Machine-learning estimates, not calculations

- monoclinic HfO2, substitutional As on the Hf sublattice beside an As atom occupying a Hf site: ML-predicted HSE06 charge-conserving binding energy for As_Hf(-3) + As_Hf(-1) → As_Hf–As_Hf(-4) 0.09 eV